Surrogate-model predictions

[estimated r²SCAN+rVV10] R-3c Ti2O3(01-12) on P-6m2 WC(10-10): ideal work of separation = 3.04 J/m2
[estimated r²SCAN+rVV10] Ama2 Sr2GeSe4(010) on F-43m ScNiSb(110): ideal work of separation = 1.58 J/m2
[estimated r²SCAN+rVV10] P63/mmc NiSb(0001) on P4/nmm LaOF(101) (remark: this method failed a lab check: work of separation): ideal work of separation = 1.69 J/m2
[estimated r²SCAN+rVV10] Fm-3m ScSe(100) on Im-3m Nb(100): ideal work of separation = 1.96 J/m2
[estimated r²SCAN+rVV10] P63mc CdSe(11-20) on Pna21 ZnSiN2(010): ideal work of separation = 0.87 J/m2
[estimated r²SCAN+rVV10] WN(0001) grown on In4Se3(010) (remark: this method failed a lab check: work of separation): ideal work of separation = 1.99 J/m2
[estimated r²SCAN+rVV10] Pm-3m ScAl3(110) on Pnma Co2Si(101): ideal work of separation = 3.94 J/m2
[estimated r²SCAN+rVV10] Nb5Te4(110) grown on Nb2O5(100) (remark: this method failed a lab check: work of separation): ideal work of separation = 0.71 J/m2
[estimated r²SCAN+rVV10] Sb(0001)/CaSnO3(001) (remark: this method failed a lab check: a work of adhesion's change between two substrates): ideal work of separation = 0.44 J/m2
[estimated r²SCAN+rVV10] GeAsSe(001) grown on SrO2(001): ideal work of separation = 0.33 J/m2
[estimated r²SCAN+rVV10] Pnma Sr3SiO(010) on P41212 SiO2(100): ideal work of separation = 2.42 J/m2
[estimated r²SCAN+rVV10] Y2C3(100) grown on K(100): ideal work of separation = 0.71 J/m2
[estimated r²SCAN+rVV10] orthorhombic SrZrO3(010) grown on AgAlS2(101): ideal work of separation = 1.2 J/m2
[estimated r²SCAN+rVV10] ZrSi2(001) grown on LaZn(110): ideal work of separation = 2.35 J/m2
[estimated r²SCAN+rVV10] LaPd3(111) grown on Mo2C(101): ideal work of separation = 2.87 J/m2
[estimated r²SCAN+rVV10] MoC(10-10) grown on VB2(10-11): ideal work of separation = 4.07 J/m2